Estimates for ideal, clean interfaces

[ML-predicted r2SCAN+rVV10] film of niobium nitride (10-11) [P-6m2] on lithium sulfide (111) [Fm-3m] (remark: this method failed a lab check: work of separation): work of separation = 1.2 J/m²